Learned estimates of DFT results for real and hypothetical materials (not calculations).

| Crystal | Symmetry | Functional | Interband ε2 (0.5 eV) |
|---|---|---|---|
| Cu<sub>6</sub>Pb<sub>2</sub>Pd<sub>21</sub>Sb<sub>6</sub> | Pmmn | ML-DFT (r2SCAN) | 92 |